# Output of a DFT surrogate for possibly hypothetical materials

1. Al2 Se6 Si1 (space group C2/c): ML-r²SCAN+SOC SOC-induced valence-band spin splitting 0.00 meV